Neural-network predictions:

ML-HSE06 run on KRbCdF4 [No. 8] finished: estimated band gap = 5.96 eV
ML-r2SCAN with HSE06's shift run on glassy Hf15.8La11.8Al9.2O63.2 (remark: a learned potential made the glass; this method failed a lab check) finished: estimated Tauc gap = 5.63 eV